## hexagonal Hf in P63/mmc, dilute solid solution of manganese
ML-r2SCAN meta-GGA results
impurity solution energy relative to its pure element: 0.42 eV

## orthorhombic V2B3(010)/cubic GaN(110) junction
ML-r2SCAN+rVV10 results
remark: this method failed a lab check
work of separation per unit area: 3.27 J/m^2